Be4OS3 (space group P-43m) / ML-r²SCAN / highest longitudinal phonon frequency at gamma: 791 cm-1
Ni3MoTe4 (space group P-43m) / ML-r²SCAN / predicted band gap with spin-orbit coupling: 0.00 eV
Ag2Cu2TiS4 (space group I-42m) / ML-r²SCAN / mean phonon frequency: 191 cm-1
Ba2Ag4SbAs3 (space group P-4m2) / ML-r²SCAN / interband ε2 (1.25 eV): 6.6
Ta4Ru5Al (space group P4/mmm) / ML-r²SCAN / interband ε2 (1.25 eV): 20.9
CeSiSb2Te3Au3 (space group P4/nmm) / ML-r²SCAN+rVV10 / resistivity times mean free path: 32.2 ×10⁻¹⁶ Ω m²
ScAu5 (space group P-62m) / ML-r²SCAN / elastic constant (C13): 110 GPa
Sc3Al3C2O5 (space group P6_3/mmc) / ML-r²SCAN / minimum lattice thermal conductivity: 2.44 W/(m K)
Sm6Al2CoNiS14 (space group Cm) / ML-r²SCAN shifted to the HSE06 gap (remark: 4f levels left out) / predicted onset above band gap: 0.115 eV
vanadyl arsenate (space group Pnma) / ML-r²SCAN / predicted least direct gap slope with log volume: -0.48 eV
C7H17HoO11 (space group P-1), neutral C vacancy, C-rich / ML-r²SCAN+rVV10 (remark: 4f moments left out) / change of net moment: 0.01 μB
Ni3Ca (space group Pnma) / ML-r²SCAN / states at the Fermi level: 0.77 per eV per atom
RbEuAsS3 (space group P21/c) / ML-r²SCAN+rVV10 / vibrational free energy (100 K): 21.8 meV/atom
Li9Cu11Ni3Ag5 (space group P1) / ML-r²SCAN / formation energy with spin-orbit coupling: -0.02 eV/atom
Sr4La2Zn9Si3 (space group P1) / ML-r²SCAN / interband ε2 (3 eV): 10.2
Sr2Al7Ge (space group P-4m2) / ML-r²SCAN / daylight through a 10 nm film: 13.9 %